Estimates, from a fitted model

Columns: ML-estimated bulk modulus [GPa]; ML-estimated Debye temperature Θ_D [kelvin]; ML-estimated total thermal conductivity [W/(cm K)]
SbS₂ | 29.3 218 0.0202
Ho₂MgFeO₆ | 170 470 0.0320
Nd₁.₂₂La₀.₇₈Sn₂O₇ | 184 479 0.0277
DyMgO₃ | 157 503 0.0501
EuAl6 | 62 384 0.140